Estimates, from a fitted model

For each compound: ML-estimated bulk modulus [GPa]; ML-estimated Debye temperature θ_D [K]; ML-estimated volume per atom V₀ [Å³/atom]
MgAl2Ge2W3C3 | 182 396 13.1
Y2Se3 (Pnma, #62) | 64 255 26
KSrMg2F7 | 65 438 13.5
RbAl(TiO3)2 (C2/c, #15) | 109 530 13.0
CsAuSi2 | 27.7 175 30
Hf3TaAg8 | 127 228 17.8
Rb3InSe3O12 | 29.5 245 17.1
FeH2 | 117 640 6.2